Estimated by a model fitted to DFT

formula & functional & remark & W_sep [J m⁻²] \\
\hline
film of vanadium monoboride (010) on YGa2(10-11) & ML-predicted r2SCAN+rVV10 & - & 3.2 \\
film of tungsten monoboride (001) on cadmium telluride (100) & ML-predicted r2SCAN+rVV10 & this method failed a lab check: work of separation & 1.3 \\
film of tantalum digermanide (10-10) on platinum(111) & ML-predicted r2SCAN+rVV10 & - & 4.1 \\
B-terminated aluminium diboride-type hafnium diboride (0001)/CuZn(110) interface & ML-predicted r2SCAN+rVV10 & this method has passed no lab check, and failed one on pairs that react & 3.4 \\